Surrogate-model predictions

| formula | functional | remark | result |
|---|---|---|---|
| hexagonal PdTe (10-10)/rock-salt TbN (100) | surrogate r2SCAN+rVV10 | this method failed a lab check: work of separation | work per unit area to separate the interface into two free surfaces 0.9 J/m² |
| tetragonal CoPt (100)/β-Ta2N (10-10) | surrogate r2SCAN+rVV10 | - | work per unit area to separate the interface into two free surfaces 4.5 J/m² |
| P4/nmm AgLaOS(001) on Pbca ZnSb(010) | surrogate r2SCAN+rVV10 | - | work per unit area to separate the interface into two free surfaces 1 J/m² |
| hexagonal AlB2 (10-12)/rock-salt LiF (100) | surrogate r2SCAN+rVV10 | this method failed a lab check: work of separation | work per unit area to separate the interface into two free surfaces 0.6 J/m² |
| Pm-3n V3Ge(100) on Fm-3m NiO(100) | surrogate r2SCAN+rVV10 | this method failed a lab check: work of separation | work per unit area to separate the interface into two free surfaces 1.7 J/m² |
| orthorhombic BaI2 (001)/tetragonal SrAu2O4 (110) | surrogate r2SCAN+rVV10 | - | work per unit area to separate the interface into two free surfaces 1 J/m² |
| P42/mnm TaO2(110) on Pbcm PbO(100) | surrogate r2SCAN+rVV10 | this method failed a lab check: work of separation | work per unit area to separate the interface into two free surfaces 0.4 J/m² |
| tetragonal WSi2 (001)/hexagonal Sc2O2S (0001) | surrogate r2SCAN+rVV10 | this method failed a lab check: work of separation | work per unit area to separate the interface into two free surfaces 1.5 J/m² |
| tetragonal Ga2AsP (100) [zincblende (110)]/orthorhombic SrH2 (100) | surrogate r2SCAN+rVV10 | - | work per unit area to separate the interface into two free surfaces 1.2 J/m² |
| orthorhombic TiGe2 (111)/B27-TiB (101) | surrogate r2SCAN+rVV10 | - | work per unit area to separate the interface into two free surfaces 3.7 J/m² |
| hexagonal V2AlC (10-10)/MAX-phase Ti2GaN (10-10) | surrogate r2SCAN+rVV10 | - | work per unit area to separate the interface into two free surfaces 4.5 J/m² |
| cubic ScPt3 (111)/hexagonal Pd2Si (11-21) | surrogate r2SCAN+rVV10 | - | work per unit area to separate the interface into two free surfaces 3.5 J/m² |
| P-3m1 Ta2C(0001) on Im-3m Ra(100) | surrogate r2SCAN+rVV10 | - | work per unit area to separate the interface into two free surfaces 1.4 J/m² |
| Nb (110)/KMgF3 (110) stack | surrogate r2SCAN+rVV10 | this method failed a lab check: a work of adhesion's change between two substrates | reversible work per unit area to separate the interface into two free surfaces 0.7 J/m² |
| hexagonal Tb (10-10)/B2 VTc (100) | surrogate r2SCAN+rVV10 | - | work per unit area to separate the interface into two free surfaces 4.1 J/m² |
| P-62m Pd2Ge(10-10) on Fd-3m Si(100) | surrogate r2SCAN+rVV10 | this method failed a lab check: work of separation | work per unit area to separate the interface into two free surfaces 2.5 J/m² |
| B2 HoRh (110)/monoclinic PbTi3O7 (100) | surrogate r2SCAN+rVV10 | this method failed a lab check: work of separation | work per unit area to separate the interface into two free surfaces 1.7 J/m² |
| cubic HfB12 (111)/rock-salt NdN (100) | surrogate r2SCAN+rVV10 | this method failed a lab check: work of separation | work per unit area to separate the interface into two free surfaces 2.5 J/m² |
| trigonal Sc2C (01-11)/tetragonal ZrSiSe (001) | surrogate r2SCAN+rVV10 | - | work per unit area to separate the interface into two free surfaces 1.2 J/m² |
| cubic AuZn (110)/tetragonal HfO2 (100) | surrogate r2SCAN+rVV10 | this method failed a lab check: work of separation | work per unit area to separate the interface into two free surfaces 1.2 J/m² |
| cubic AuZn (110)/rhombohedral Y2C (10-14) | surrogate r2SCAN+rVV10 | - | work per unit area to separate the interface into two free surfaces 2.5 J/m² |
| cubic ScPd3 (110)/orthorhombic KO (110) | surrogate r2SCAN+rVV10 | this method failed a lab check: work of separation | work per unit area to separate the interface into two free surfaces 1 J/m² |
| cubic SrTl (110)/matlockite-type PbBrF (001) | surrogate r2SCAN+rVV10 | this method failed a lab check: work of separation | work per unit area to separate the interface into two free surfaces 0.7 J/m² |
| P-3m1 Ho2O2Se(0001) on Cmcm BaPdS2(010) | surrogate r2SCAN+rVV10 | - | work per unit area to separate the interface into two free surfaces 0.5 J/m² |